Surrogate-model predictions

formula	method	remark	work of separation [J/m2]
W(110) (Im-3m) on top of TlI(111) (Cmcm)	ML-estimated r²SCAN+rVV10	this method failed a lab check: work of separation	1